Estimates for ideal, clean interfaces

At the surrogate r2SCAN+rVV10 level, BeTe(110) [F-43m] deposited on Cu2S(101) [P4_32_12] shows an ideal work of separation of 0.54 J/m2.
According to surrogate r2SCAN+rVV10, Im-3m Cs(110) on I-42d CuAlS2(110) (remark: this method failed a lab check: work of separation) has an ideal work of separation of 0.8 J/m2.
At the surrogate r2SCAN+rVV10 level, LaMg(111) [Pm-3m] deposited on ZnS(110) [F-43m] (remark: this method failed a lab check: work of separation) shows an ideal work of separation of 1.53 J/m2.
At the surrogate r2SCAN+rVV10 level, Nb3B4(001) [Immm] deposited on V3S(110) [I-42m] shows an ideal work of separation of 4.94 J/m2.
At the surrogate r2SCAN+rVV10 level, Pm-3m ZrRu(111) on I4/mmm Pt2Si(112) shows an ideal work of separation of 4.07 J/m2.
According to surrogate r2SCAN+rVV10, Si2N2O(010) covered by Nb(110) (remark: this method failed its lab check) has an ideal work of separation of 2.79 J/m2.
At the surrogate r2SCAN+rVV10 level, CuPN2(101) [I-42d] deposited on KBr(100) [Fm-3m] shows an ideal work of separation of 0.8 J/m2.
At the surrogate r2SCAN+rVV10 level, TiRe(100) [Pm-3m] deposited on TlF(001) [Pbcm] (remark: this method failed a lab check: work of separation) shows an ideal work of separation of 1.48 J/m2.
At the surrogate r2SCAN+rVV10 level, Cmcm CaAg(001) on Fd-3m Fe3O4(111) shows an ideal work of separation of 2.09 J/m2.
According to surrogate r2SCAN+rVV10, NbRh3(100) [Pm-3m] deposited on CoGa3(001) [P4_2/mnm] has an ideal work of separation of 4.68 J/m2.
According to surrogate r2SCAN+rVV10, AlN(11-20) [P6_3mc] deposited on HfS3(001) [P2_1/m] has an ideal work of separation of 0.39 J/m2.
According to surrogate r2SCAN+rVV10, I4/mmm NbGa3(101) on P2/c YTaO4(010) (remark: this method failed a lab check: work of separation) has an ideal work of separation of 0.86 J/m2.